ErPtZn [Pnma] by ML-DFT (r2SCAN) -> imaginary dielectric function ε2 (interband only) at 0.75 eV 52
Ti2Co3Mg3 [Pmmm] by ML-DFT (r2SCAN) -> reflectance at a wavelength of 550 nm 53.9 %
SrTh3Nb [P4/mmm] by ML-DFT (r2SCAN) -> imaginary dielectric function ε2 (interband only) at 5 eV 4.99
Tl2V3Se6 [P-6m2] by ML-r²SCANh -> D_calc 6.78 g/cm^3